# A fitted model's guesses for possibly hypothetical materials (not simulated directly)

[ML-r²SCAN on a learned potential's paths] La2ScCuB [P-3m1, no. 164], La_i diffusion, path: the easiest: barrier height for migration = 0.37 eV
[ML-DFT (r2SCAN)] AgZnTaO4 [P63/mmc]: optical permittivity ε_opt = 4.48
[ML-r²SCAN+rVV10] Ra5SrO6 [C2/m, no. 12]: rigidity modulus = 35.9 GPa
[ML-DFT (r2SCAN)] PdGa5/AlGaAs2 (110) Schottky junction: specific interface energy γ_i = 0.61 J/m2
[ML-DFT (r2SCAN)] Co4Zn5 [I4/mmm, no. 139]: compression modulus = 139 GPa
[ML-DFT (r2SCAN)] Pa3Fe2PdIn3 [C2/m, no. 12]: predicted electronic band gap = 0.00 eV
[ML-r²SCAN+rVV10] Tl2PuCl4F2 [C2/m, no. 12]: formation energy per atom = -2.21 eV atom⁻¹
[ML-HSE06 + SOC] GaAsSb (Sb fraction 0.75)/MgSe heterostructure, strained to InP (001) (remark: this method failed a lab check): barrier height for electrons going from GaAs0.25Sb0.75 to MgSe = 0.34 eV
[ML-r²SCAN+rVV10] non-crystalline 52ZrO2–40HfO2–8GeO2 (mol%) (remark: a learned potential made the glass): density (d) = 7.01 g/cm^3
[ML-DFT-PBEsol] Ti2SiB [P63/mmc, no. 194]: intrinsic resistivity at 300 K = 17.5 μΩ-cm
[ML-r²SCAN+rVV10] non-crystalline 60HfO2–21SiO2–19SrO (mol%) (remark: a learned potential made the glass): per-atom formation energy = -3.52 eV atom⁻¹
[ML-r²SCAN+rVV10] BaAl [R-3m]: plasma frequency = 1.57 eV
[ML-DFT (r2SCAN)] Sc2S3O12 [P213, no. 198]: rigidity modulus = 31.7 GPa
[an ML model of a dielectric-dependent hybrid + SOC] NaSbO3/CaZrO3 on LSAT(001) (remark: this method failed a lab check): barrier height for electrons going from NaSbO3 to CaZrO3 = 3.18 eV
[ML-r²SCAN+rVV10] non-crystalline Bi32Se68 (remark: a learned potential made the glass): per-atom formation energy = -0.21 eV atom⁻¹
[ML-r²SCAN+rVV10] Hg4Se3S [P-43m], (211) surface: surface energy per unit area = 0.32 J/m2
[ML-BEEF-vdW, on RPBE's structures] CdMn2UO6(10-10) surface [R3, no. 146]: E_ads(N) from BEEF-vdW = 1.67 eV
[ML-hybrid DFT (HSE06)] olivine-type lithium manganese arsenate: predicted electronic band gap = 3.64 eV
[ML-DD-RSH-CAM] CdP2 [Pna21], Si on P's site (remark: further charges may be stable): trap level E_t − E_v (-1/0) = 0.72 eV
[ML-DFT (r2SCAN)] Zn5O4S [I-4m2, no. 119]: ε_∞ (r2SCAN) = 4.75
[ML-DFT (r2SCAN)] Y5Rh3 [P63/mcm, no. 193]: plasma frequency = 2.26 eV
[ML-DFT (r2SCAN)] LaIr2Ti3 [Cmcm, no. 63]: rigidity modulus = 40.1 GPa
[ML-hybrid DFT (HSE06)] Co2V3O8 [P63mc, no. 186]: formation energy per atom = -2.20 eV atom⁻¹
[ML-DFT (r2SCAN)] PtSn/Si (110) Schottky junction: specific interface energy γ_i = 0.34 J/m2
[ML-r²SCAN with HSE06 band edges] ErS on N-terminated diamond(001) (remark: this method failed a lab check; 4f levels left out): electron barrier height = 3.59 eV
[ML-r²SCAN with HSE06 band edges] VAl35As18P18 [Pm, no. 6], Eu dopant on an Al site, optimal growth conditions for forming the defect (remark: further charges may be stable): formation energy for E_F in the middle of the band gap = 2.26 eV
[ML-DFT (r2SCAN)] Ti in Ru at 600 K: grain-boundary segregation free energy ΔG_seg = -0.28 eV
[ML-r²SCAN with HSE06's shift] non-crystalline Si30Se49As21 (remark: a learned potential made the glass; this method failed a lab check): predicted E_g (Tauc) = 2.10 eV
[ML-hybrid DFT (HSE06)] potassium orthosilicate [P42/n, no. 86], N dopant on an O site (remark: further charges may be stable): trap level E_t − E_v (-1/0) = 3.05 eV
[ML-DFT (r2SCAN)] Sr2PdPtO6 [C2/m, no. 12]: formation energy per atom = -1.65 eV atom⁻¹
[ML-r²SCAN+rVV10] Sc2GeSe4 [P4212]: electron band mass = 0.63 m_0
[ML-r²SCAN+rVV10] Zn4O3Cl2(010) surface [Pmn21, no. 31]: surface energy per unit area = 0.40 J/m2